Crystal & Functional & Unrelaxed work of separation [J/m²] \\
\hline
1T-TaS$_{2}$ contact to single-layer MoTe$_{2}$ & ML-r²SCAN+rVV10 & 0.34 \\
monolayer SnSe2 on Td-WTe2 & ML-r²SCAN+rVV10 & 0.25 \\
TaC(100) contact to single-layer HfSe$_{2}$ & ML-r²SCAN+rVV10 & 0.92 \\
monolayer GaSe on TaS2 & ML-r²SCAN+rVV10 & 0.26 \\
NiTe$_{2}$ contact to single-layer BiOBr & ML-r²SCAN+rVV10 & 0.24 \\
TiN(100) contact to single-layer HfSe$_{2}$ & ML-r²SCAN+rVV10 & 0.90 \\
Pd(110) contact to single-layer h-BN & ML-r²SCAN+rVV10 & 0.74 \\
TiS$_{2}$ contact to single-layer GaTe & ML-r²SCAN+rVV10 & 0.24 \\
monolayer WS2 on TiSe2 & ML-r²SCAN+rVV10 & 0.28 \\
TaC(100) contact to single-layer PbI$_{2}$ & ML-r²SCAN+rVV10 & 0.36 \\
CuZn(110) contact to single-layer MoSe$_{2}$ & ML-r²SCAN+rVV10 & 0.67 \\
TiSe$_{2}$ contact to single-layer SnS$_{2}$ & ML-r²SCAN+rVV10 & 0.24 \\
monolayer BiOI on PdBi2 & ML-r²SCAN+rVV10 & 0.29 \\
monolayer phosphorene on Ir(111) & ML-r²SCAN+rVV10 & 3.42 \\
NiSi$_{2}$(111) contact to single-layer GeSe & ML-r²SCAN+rVV10 & 1.09 \\
monolayer MoSSe (S side down) on Ir(110) & ML-r²SCAN+rVV10 & 1.93 \\
AuIn$_{2}$(111) contact to single-layer GeS & ML-r²SCAN+rVV10 & 0.59 \\
monolayer SnSe on TaC(100) & ML-r²SCAN+rVV10 & 0.85 \\
Ru(0001) contact to single-layer HfS$_{2}$ & ML-r²SCAN+rVV10 & 1.62 \\
Nb(110) contact to single-layer MoS$_{2}$ & ML-r²SCAN+rVV10 & 2.29 \\
Pt(110) contact to single-layer Bi$_{2}$Te$_{3}$ & ML-r²SCAN+rVV10 & 2.72 \\
Tl(0001) contact to single-layer PbI$_{2}$ & ML-r²SCAN+rVV10 & 0.27 \\
Co(0001) contact to single-layer HfS$_{2}$ & ML-r²SCAN+rVV10 & 1.17 \\
monolayer MoSi2N4 on TiS2 & ML-r²SCAN+rVV10 & 0.29 \\